Estimated by a model fitted to DFT

1. MgTe2O5(010) with a MgB2(10-10) overlayer: surrogate r2SCAN+rVV10 (remark: this method failed a lab check: work of separation) W_sep 1.58 J/m2
2. Mg2Ge(110) with a ZnSe(110) overlayer: surrogate r2SCAN+rVV10 W_sep 0.69 J/m2
3. P63/mmc Tb(10-11) on Pnma TiSi(210): surrogate r2SCAN+rVV10 W_sep 2.64 J/m2
4. RuB2(001) with an YbPd(111) overlayer: surrogate r2SCAN+rVV10 W_sep 3.1 J/m2
5. hexagonal BN(0001) with a MoP(0001) overlayer: surrogate r2SCAN+rVV10 (remark: this method failed a lab check: work of separation) W_sep 0.95 J/m2
6. TaB(010) with a Hf5Ge3(10-10) overlayer: surrogate r2SCAN+rVV10 W_sep 4.94 J/m2
7. GaO2H(100) with a Tm(0001) overlayer: surrogate r2SCAN+rVV10 (remark: this method failed a lab check: work of separation) W_sep 2.73 J/m2
8. Cmcm FeAl6(100) on F-43m ZrCoBi(110): surrogate r2SCAN+rVV10 (remark: this method failed a lab check: work of separation) W_sep 2.51 J/m2
9. CaAg(010) with a Co2FeSi(111) overlayer: surrogate r2SCAN+rVV10 W_sep 2.53 J/m2
10. P21/m TaSe3(10-1) on Cmc21 WP2(010): surrogate r2SCAN+rVV10 W_sep 0.26 J/m2
11. P43212 Y2Ge2O7(001) on Fm-3m NaBr(100): surrogate r2SCAN+rVV10 W_sep 0.5 J/m2
12. Ge4As2Te7(0001) with a Bi4Se3(0001) overlayer: surrogate r2SCAN+rVV10 (remark: this method failed a lab check: work of separation) W_sep 0.37 J/m2
13. Li(111) with a Hf3Al3C5(0001) overlayer: surrogate r2SCAN+rVV10 W_sep 1.69 J/m2
14. Rb2PtCl6(111) with a Ta(110) overlayer: surrogate r2SCAN+rVV10 (remark: this method failed a lab check: work of separation) W_sep 1.63 J/m2
15. RbLaSe2(0001) with a bcc W(100) overlayer: surrogate r2SCAN+rVV10 (remark: this method failed a lab check: work of separation) W_sep 0.28 J/m2
16. Pm-3m TiRu(110) on Pm-3n V3Si(110): surrogate r2SCAN+rVV10 W_sep 4.53 J/m2